Estimated by a model fitted to DFT

| compound | method | work of separation [J m-2] |
|---|---|---|
| P-3m1 Sc2C(01-11) on Pm-3m LuMg(100) | ML-predicted r²SCAN+rVV10 | 1.9 |